Estimates, from a fitted model

For each compound: ML-estimated band gap E_g [electron-volts]; ML-estimated bulk modulus [GPa]; ML-estimated α_L [10⁻⁶ K⁻¹]; ML-estimated enthalpy of formation [eV/atom]
H0.13Hf0.87N1.15 2.26, 225, 6.7, -1.74
Ho4.95Tb0.05S7 (space group C2/m) 2.40, 85, 11.6, -2.35
Bi3RuSe3Br3Cl3 1.12, 26.0, 21.1, -0.66
N2H8Pd0.9Pb0.1Cl4 2.38, 15.6, 26.6, -0.63
Sr8Zn8O23 3.57, 105, 14.0, -2.01
SiRu2O6 0.58, 243, 6.5, -1.69
Nd4(GeSe4)3 1.52, 50, 12.6, -1.31
Eu3Si2Ag2O8 2.42, 94, 9.6, -2.75
SrFeSO 1.41, 70, 12.0, -1.94
PrGdO3 5.19, 139, 10.1, -3.76
GaSb0.2As0.8 0.96, 70, 6.2, -0.36
TlAgO0.4Te1.6 0.41, 33.4, 22.0, -0.27
Al0.07Ga0.93As 1.50, 74, 6.3, -0.43
Sr3Sb2 (tristrontium diantimonide) 1.20, 34.6, 17.9, -1.14
Al2Na2Bi2Te3F8 (space group P-62c) 2.17, 43.0, 20.4, -2.34
Ag2HfSb2(TeO3)2 1.94, 47.3, 13.0, -1.45
CaIr(TlO3)2 0.77, 147, 9.4, -1.37
AgNdSiO4 3.84, 116, 9.1, -2.80
Cs5Li2Cl7 7.97, 18.2, 45.9, -2.26
KBi(SbS3)2 1.49, 25.1, 18.8, -0.49
CdIn4Sn2Sb2Se6 0.98, 35.4, 13.2, -0.46
Rb3CaBr5 6.42, 14.9, 35.9, -2.18
Bi2Cu0.01Te2.9S0.1 0.22, 35.1, 15.5, -0.17
Tl2Ba3Se4 2.18, 31.1, 16.8, -1.64